# Predictions of a model fitted to DFT (not simulated directly)

ML-DFT-r2SCAN predicts that the (10-13) surface of Zr4MgO2 (space group P63/mmc) has a work function φ of 3.58 eV. ML-DFT-r2SCAN predicts that the (116) surface plane of Hf4InGe7 (space group #119) has a work function φ of 4.35 eV. ML-r2SCAN+rVV10 predicts that the (110) surface plane of ZnAl5S8 (space group #216) has a work function φ of 4.40 eV. ML-DFT-r2SCAN predicts that the (011) surface plane of TaCr2B2 (space group #26) has a work function φ of 4.28 eV. ML-r2SCAN+rVV10 predicts that the (001) surface plane of NaCdInBi2 (space group #10) has a work function φ of 3.16 eV. ML-DFT-r2SCAN predicts that the (112) surface plane of CaIr4Ga6 (space group #121) has a work function φ of 4.19 eV. ML-DFT (LDA) gives the (201) surface plane of La3NiN (space group #62) a work function φ of 2.72 eV. ML-r2SCAN+rVV10 predicts that the (112) surface of Zr2As (space group I4/mmm) has a work function φ of 3.76 eV.